Estimates, from a fitted model

# ML-estimated Young modulus [GPa]; ML-estimated thermal conductivity κ [W/(cm K)]; ML-estimated Debye temperature [kelvin]
Li4SeO5 is 100 0.0276 550
BaPr1.9Ce0.1MnS5 is 78 0.0095 260
CuErOSe is 100 0.0200 270
Ni2P2SiTi is 230 0.089 500
OsCo is 400 0.66 430
NaNd2HO4 is 110 0.0223 360
Pr2Ga19Sn6 is 71 0.180 240
Ta0.6CrNb0.4O4 is 280 0.0336 560
NbCr2SbO8 (P4_2/mnm, no. 136) is 280 0.063 620
BeSi is 180 0.437 740
Gd3TlO is 110 0.089 230
Ta2AlS is 210 0.141 310
Br0.02Ti0.98C0.33N0.58 is 440 0.290 870
YMoO4 is 180 0.0477 500
Ti2V8S9N is 170 0.0308 450
Co0.94Mn0.06 is 210 0.67 450
CaMnCu2 is 73 0.294 270
KTmTe4 is 40 0.0104 170